Machine-learning estimates, not calculations

According to ML-HSE06, W atom at an interstitial site in the 0 charge state in SiC (3C) has a hopping barrier for long-range diffusion of 2.45 eV.